{"compound": "amorphous SiO2/HfO2 with an oxide layer of 75% Mo and 25% Th", "method": "ML-r2SCAN", "remark": "a learned potential made the glass; this method failed a lab check; the HfO2 is largely crystalline", "threshold shift [V]": -0.264}
{"compound": "a-SiO2/a-HfO2 interface with Ge–W oxide interlayer (cation ratio 75:25)", "method": "ML-r2SCAN", "remark": "a learned potential made the glass; this method failed a lab check; the HfO2 is largely crystalline", "threshold shift [V]": -0.161}